Estimates, from a fitted model

Columns: ML-estimated average atomic volume [Å^3]; ML-estimated bulk modulus B [GPa]; ML-estimated highest optical phonon frequency [cm-1]; ML-estimated total thermal conductivity [W/(m K)]
Sn0.31In0.69Bi2Te4, 32.8, 35.6, 147, 0.57
P21/c Rh3Na5F14, 12.64, 42.1, 600, 2.0
P-6m2 KBa0.8Sr0.2CO3F, 16.70, 45.9, 1434, 1.3
Ta4HoYB2C6, 11.95, 222, 1102, 20
Bi0.99Y0.01F5, 15.32, 17.9, 621, 1.6
C16H8ClAg4O4S8, 14.25, 14.8, 2992, 1.2
CaH2Br2O7, 13.23, 33.3, 1563, 1.2
Bi2Ni3Sr2S2, 21.6, 59, 313, 9
P63/mcm ZnNb5Ge3, 16.35, 176, 338, 11
Mg2CuAs2O8, 11.76, 79, 940, 4.1
K0.6Rb0.4AsHO3F, 14.77, 27.0, 1747, 1.2
YCu2B4H20N4, 9.01, 19.4, 3048, 1.8
Fd-3 Na3MgC1.5Se0.5ClO6, 14.06, 43.1, 1515, 1.4
Ni0.35Co6.65V6H4O24, 11.01, 95, 1596, 2.5
K2O2P, 19.30, 28.5, 939, 1.5
K2SbSeO4F3, 16.29, 27.7, 891, 1.1
CaMgPO4F, 11.43, 95, 1091, 2.5
P21/c MgBa2H6O6, 10.99, 40.4, 3580, 2.1
Na2YTe2ClO12, 13.82, 61, 955, 2.0
Nb2V2Sr6Na2O17, 14.48, 77, 887, 1.6
HfZr2S6, 22.5, 37.4, 339, 5.5
GdCoO3, 10.54, 177, 669, 5.6
Cu2K3H7, 15.08, 18.0, 1887, 2.0
SbNF2, 16.58, 18.4, 1040, 1.6
OsSmCa2O6, 13.03, 143, 749, 2.5
Pmc21 KP5, 24.9, 14.7, 576, 2.6
Ni5GeB2, 9.87, 216, 621, 19
LiAlC16S4Cl12F24, 16.82, 8.1, 1464, 1.5
Rb2P2O5F2, 16.99, 23.1, 1180, 1.0
Hf6NdH4N2O7, 11.52, 157, 1228, 6.5
P21/m SmNaS2O8, 12.73, 59, 1217, 1.9
Hf6Cs7F31, 18.09, 24.6, 607, 1.2